# Machine-learning estimates for possibly hypothetical materials (not simulated directly)

At the ML model of the study of adsorption in HSE06+D4 (starting from r2SCAN's structures) level, the (201) Lu2Au2Sn surface (space group #127) shows an adsorption energy of N by HSE06+D4 of -0.7 eV.
According to ML-RPBE, the (112) Cu4WO5 surface (space group #111) has an adsorption energy of H by RPBE of 0.1 eV.
At the ML-RPBE level, the (10-12) TiAuB surface (space group #186) shows an adsorption energy of CO by RPBE of -1.5 eV.
According to ML-RPBE, the (201) Al2MgCu2 surface (space group #127) has an adsorption energy of H by RPBE of -0.1 eV.
According to ML-RPBE, the (11-20) Ir3RhSe6 surface (space group #174) has an adsorption energy of O by RPBE of 1.2 eV.
According to ML-RPBE, the (11-1) zinc metavanadate surface (space group #12) has an adsorption energy of H by RPBE of -0.2 eV.
According to ML-RPBE, the (01-15) Ta3C2As2 surface (space group #166) has an adsorption energy of S by RPBE of -0.9 eV.
According to an ML model of the study of adsorption in HSE06 (starting from r2SCAN's structures), the (010) Ti3GeN surface (space group #63) has an adsorption energy of OH by HSE06 of -2.3 eV.